# Approximate values from a learned model for known or invented materials (not first-principles results)

When BaBi2Al4O12 [I4/m, tetragonal] is calculated with ML-r2SCAN shifted to the HSE06 gap, the onset of direct absorption at 1 per μm is 3.8 eV.
When ZrNiRuZn [Pmmm, orthorhombic] is calculated with ML-DFT (r2SCAN), the mean field temperature is 59 K.
When BeAl7Si8Ni8 [C2/m, monoclinic] is calculated with ML-DFT (r2SCAN), the density is 4.7 g/cm³.
When K4HgAs2 [R-3m, rhombohedral] is calculated with ML-r2SCAN+rVV10, the hole mass (in the ab plane) is 3 m_e.
When BaPd2Al9 [P6/mmm, hexagonal] is calculated with ML-DFT (r2SCAN), the permittivity at 633 nm (ε2) is 38.
We ran ML-DFT (r2SCAN) on NiAuBi2 [P-1, triclinic] and found that its Poisson ratio is 0.36.
When VCr2MnAl [I-4, tetragonal] is calculated with ML-DFT (r2SCAN), the highest phonon frequency is 353 cm-1.
When Sr2FeAlPO3 [P4/nmm, tetragonal] is calculated with ML-DFT (r2SCAN), the minimum lattice thermal conductivity is 1.3 W/(m K).
We ran ML-DFT (r2SCAN) on Ti8BAl2 [C2/m, monoclinic] and found that its reflectance (450 nm) is 53 %.
When tetragonal ZrAl3(001) deposited on orthorhombic VB(010) is calculated with ML-r2SCAN+rVV10, the contact potential is 0.3 eV.
We ran ML-DFT (r2SCAN) on CaMnHfSe4 [Imma, orthorhombic] and found that its log moment slope with log volume is 0.1.
When Pd(111) deposited on TaN(10−10) (tungsten carbide structure) is calculated with ML-r2SCAN+rVV10 (remark: this method failed a lab check), the contact angle is 70 degrees.